Surrogate-model predictions

Compound	Space group	System	Method	Remark	Result
bulk 2H-MoS2	-	oxygen on the sulfur site paired with a tin atom occupying a molybdenum site	surrogate HSE06	-	complex binding energy, O_S(0) + Sn_Mo(-1) → O_S–Sn_Mo(-1) 0.29 eV
HfO2	Pca21	C interstitial in the +2 charge state, polar orthorhombic	ML-r2SCAN	-	migration energy 1.06 eV
Hf0.5Zr0.5O2 in hafnia's polar orthorhombic form, with Hf and Zr in alternate (001) planes	-	Be on Hf's site next to interstitial Zr	ML-predicted HSE06	-	binding energy (positive if they attract) (Be_Hf(-2) + Zr_i(-1) → Be_Hf–Zr_i(-3)) 0.93 eV
TiO2	P42/mnm	Be_Ti bound to a nearest-neighbour Ti vacancy [-6], rutile	ML-r2SCAN	-	migration energy 1.48 eV
cubic diamond (C)	-	Ga_C-O_i complex	estimated HSE06	-	charge-neutral pair binding energy 1.65 eV
wurtzite ZnO	P63mc	nearest-neighbour configuration of F on the O sublattice and one O atom in place of a host Zn atom	ML-estimated HSE06	-	pair binding energy for a Fermi level at mid-gap 1.17 eV
bixbyite In2O3	-	extra F atom between lattice sites next to one Te atom in place of a host O atom	ML-predicted HSE06	shallow levels aren't counted	thermodynamic +1/-1 level above the valence band 1.83 eV
wurtzite GaN	-	Y on the Ga sublattice and an interstitial Mn atom side by side	estimated HSE06	shallow levels aren't counted	transition level above valence band (+1/0) 2.32 eV
zinc-blende GaP	-	first-neighbour pair formed by Al on the Ga sublattice and an interstitial Mn atom	estimated HSE06	shallow levels aren't counted	transition level for +2/+1 relative to the VBM 0.46 eV
NiSi2	Fm-3m	La_Ni bound to a nearest-neighbour Ni vacancy, fluorite-type	ML-r2SCAN	-	kinetic barrier to long-range diffusion 3.81 eV
quartz (SiO2)	P3221	complex of substitutional gallium on the oxygen sublattice and gallium on the silicon site	surrogate HSE06	-	association energy for Ga_O(-1) + Ga_Si(-1) → Ga_O–Ga_Si(-2) -1.06 eV
Al2O3	-	Mn_Al bound to a nearest-neighbour Al vacancy with charge -2, corundum	estimated r2SCAN	-	migration barrier 2.64 eV